Estimates, from a fitted model

# ML-estimated second-order elastic constant C12 [GPa]; ML-estimated Debye temperature θ_D [kelvin]
AgClF$_{9}$Ta = 13.4 162
Bi$_{0.85}$Pb$_{0.15}$ [R-3m, rhombohedral] = 31.1 107
AlCl6Li2Na = 16.2 293
SmIn2Ni2 = 66 236
Ge$_{0.4}$Sn$_{0.6}$ = 34.9 251
Tb$_{0.25}$Gd$_{0.75}$Zn = 38.8 230
N0.9975Sc0.0025 = 1.86 84.2
CdO$_{4}$Y$_{2}$ [I4/mmm, tetragonal] = 105 401
europium(III) bromide = 12.7 149
Rb2RuO3 = 35.1 234
Hf$_{0.6}$Zr$_{0.4}$Fe$_{2}$ = 93 399
Co0.34Ni0.66 = 150 462
Ga0.9In0.1AsSe4 = 4.30 184
RbSe$_{2}$Tm [R-3m, rhombohedral] = 21.2 221
TlNi2Br5 [I4/mcm] = 16.0 133
Cu$_{0.54}$Co$_{2.46}$O$_{4}$ = 160 459